Machine-learning estimates, not calculations

P-3m1 Ag2F(10-10) on P-6m2 TaN(11-20) | estimated r2SCAN+rVV10 | work of separation 2.8 J/m^2
HoNiSb(110)/SrBi2O4(100) interface | estimated r2SCAN+rVV10 | work of separation 1.2 J/m^2
FePt(100)/LiZn(110) interface | estimated r2SCAN+rVV10 | work of separation 3.1 J/m^2
Fm-3m Pd(111) on P63/mmc MoTe2(0001) | estimated r2SCAN+rVV10 (remark: this method failed a lab check: work of separation) | work of separation 1.6 J/m^2
P4/nmm TaMoN(001) on Pbcn FeAl3Si2(001) | estimated r2SCAN+rVV10 | work of separation 2.2 J/m^2
Pm-3m ZrIr3(100) on R-3m CdCl2(0001) | estimated r2SCAN+rVV10 (remark: this method failed a lab check: work of separation) | work of separation 0.5 J/m^2
Au(111)/Nb6C5(110) interface | estimated r2SCAN+rVV10 | work of separation 2.8 J/m^2
HfRu(110)/Pt2Si(101) interface | estimated r2SCAN+rVV10 | work of separation 3.6 J/m^2
P213 CoSi(110) on Pm-3n Mo3Ge(110) | estimated r2SCAN+rVV10 | work of separation 4.8 J/m^2
Pnma Ca2Ge(100) on R-3c Ga2O3(0001) | estimated r2SCAN+rVV10 | work of separation 2.5 J/m^2
hexagonal C(0001)/WSe2(0001) interface | estimated r2SCAN+rVV10 (remark: this method failed a lab check: work of separation) | work of separation 0.3 J/m^2
Mo2N(001)/LaSe(100) interface | estimated r2SCAN+rVV10 | work of separation 1.9 J/m^2
Sc(0001) bonded to V2C(110) (ζ-Fe2N type) | estimated r2SCAN+rVV10 (remark: this method has passed no lab check, and failed one on pairs that react) | work of separation 3.6 J/m^2
Be(10-11)/KO(111) interface | estimated r2SCAN+rVV10 (remark: this method failed a lab check: work of separation) | work of separation 0.5 J/m^2
P63/mmc MnBi(10-10) on Fd-3m C(111) | estimated r2SCAN+rVV10 (remark: this method failed a lab check: work of separation) | work of separation 2.9 J/m^2
cubic ZnS(100)/YScO3(100) interface | estimated r2SCAN+rVV10 | work of separation 1 J/m^2